Estimated by a model fitted to DFT

* monoclinic Ga₂O₃, O–C complex (Oᵢ–C_O): surrogate DFT-HSE06 association energy for C_O•• + Oᵢ× → (C_O–Oᵢ)•• (energy cost of separating the pair) 3.58 eV
* zinc blende SiGe, H–S complex (Hᵢ–S_Si), ordered alloy: ML-estimated DFT-HSE06 association energy for S_Si• + Hᵢ′ → (S_Si–Hᵢ)× (energy cost of separating the pair) 0.84 eV
* InGaZnO4 (space group P2/m), Be on In's site next to interstitial vanadium (V, which isn't a vacancy), an ordered alloy: ML-DFT-HSE06 association energy for neutral pair from neutral constituents (energy cost of separating the pair) 3.62 eV
* wurtzite AlN (space group P6₃mc), Mn–Ga complex (Mn_Al–Ga_Al): estimated DFT-HSE06 association energy for Ga_Al× + Mn_Al× → (Ga_Al–Mn_Al)× (energy cost of separating the pair) 0.01 eV
* h-BN (space group P63/mmc), Mg on B's site next to W on B's site: ML-predicted DFT-HSE06 association energy for Mg_B′ + W_B• → (Mg_B–W_B)× (energy cost of separating the pair) 1.63 eV
* alpha-quartz SiO2 (space group P3221), Re on Si's site next to interstitial Li: estimated DFT-HSE06 association energy for Fermi level at the valence band maximum (energy cost of separating the pair) -2.14 eV
* monoclinic HfO2 (space group P21/c), interstitial Cr next to interstitial O: surrogate DFT-HSE06 association energy for Crᵢ•••• + Oᵢ× → (Crᵢ–Oᵢ)•••• (energy cost of separating the pair) 0.42 eV
* alpha-GaN, Na–P complex (Naᵢ–P_N): ML-predicted DFT-HSE06 association energy for neutral pair from neutral constituents (energy cost of separating the pair) 0.22 eV
* 2H-MoS₂, Cl–Ga complex (Clᵢ–Ga_S): surrogate DFT-HSE06 association energy for Ga_S′ + Clᵢ• → (Ga_S–Clᵢ)× (energy cost of separating the pair) 1.23 eV
* α-Al₂O₃ (space group R3̄c), O–Ca complex (O_Al–Ca_Al): ML-estimated DFT-HSE06 association energy for Ca_Al• + O_Al•• → (Ca_Al–O_Al)••• (energy cost of separating the pair) 1.31 eV
* 4H-SiC, F–Ti complex (Fᵢ–Ti_C): ML-DFT-HSE06 association energy for Ti_C× + Fᵢ′ → (Ti_C–Fᵢ)′ (energy cost of separating the pair) 0.88 eV
* zinc blende ZnSe, I–Fe complex (I_Se–Fe_Zn): ML-predicted DFT-HSE06 association energy for neutral pair from neutral constituents (energy cost of separating the pair) 0.19 eV
* wurtzite ZnO, Li–Fe complex (Liᵢ–Fe_Zn): estimated DFT-HSE06 association energy for Fe_Zn× + Liᵢ• → (Fe_Zn–Liᵢ)• (energy cost of separating the pair) 0.09 eV
* diamond cubic Si, Si–Ba complex (Siᵢ–Ba_Si): ML-estimated DFT-HSE06 association energy for neutral pair from neutral constituents (energy cost of separating the pair) 2.7 eV
* zinc blende GaSb (space group F4̄3m), Fe–Be complex (Feᵢ–Be_Ga): surrogate DFT-HSE06 association energy for Be_Ga′ + Feᵢ• → (Be_Ga–Feᵢ)× (energy cost of separating the pair) 0.39 eV
* zinc blende GaP (space group F4̄3m), Se–S complex (Se_P–S_P): ML-estimated DFT-HSE06 association energy for neutral pair from neutral constituents (energy cost of separating the pair) -0.23 eV